Machine-learning estimates for possibly hypothetical materials (not simulated directly)

With ML-r2SCAN+rVV10, we obtain for glassy SiBTiO<sub>x</sub>N<sub>y</sub> (Si:B:Ti = 59:29:12, O:N = 74:26) (remark: a learned potential made the glass) a density of 2.5 g/cm³.
With ML-r2SCAN, we obtain for a-Mo<sub>68</sub>Cu<sub>32</sub> (remark: a learned potential made the glass) a density of 9.7 g/cm³.
Calculations on amorphous Nb9Se91 with ML-r2SCAN+rVV10 (remark: a learned potential made the glass) yield a density of 4.3 g/cm³.
Calculations on amorphous Sn78Si13Ge9 oxide with ML-r2SCAN+rVV10 (remark: a learned potential made the glass) yield a density of 5.8 g/cm³.
With ML-r2SCAN+rVV10, we obtain for a-Al<sub>35</sub>Sb<sub>32</sub>Sn<sub>33</sub> (remark: a learned potential made the glass) a density of 5.3 g/cm³.
With ML-r2SCAN+rVV10, we obtain for amorphous Al73Mg27 oxynitride with 69% N (remark: a learned potential made the glass) a density of 3.0 g/cm³.
Calculations on melt-quenched amorphous 42.9In<sub>2</sub>O<sub>3</sub>–35.7SiO<sub>2</sub>–21.4SnO<sub>2</sub> (mol%) with ML-r2SCAN+rVV10 (remark: a learned potential made the glass) yield a density of 5.7 g/cm³.
With ML-r2SCAN+rVV10, we obtain for amorphous Al47Mg25B18Zr10 oxide (remark: a learned potential made the glass) a density of 3.2 g/cm³.
With ML-r2SCAN+rVV10, we obtain for melt-quenched amorphous Ga<sub>6</sub>S<sub>94</sub> (remark: a learned potential made the glass) a density of 2.1 g/cm³.
With ML-r2SCAN+rVV10, we obtain for melt-quenched amorphous Al<sub>48</sub>Si<sub>7</sub>Se<sub>45</sub> (remark: a learned potential made the glass) a density of 3.6 g/cm³.
Calculations on melt-quenched amorphous Hf<sub>0.91</sub>Y<sub>0.09</sub>O<sub>0.325</sub>N<sub>1.087</sub> with ML-r2SCAN+rVV10 (remark: a learned potential made the glass) yield a density of 9.8 g/cm³.
Calculations on a-Fe<sub>40</sub>Ir<sub>41</sub>Zn<sub>19</sub> with ML-r2SCAN (remark: a learned potential made the glass) yield a density of 13.0 g/cm³.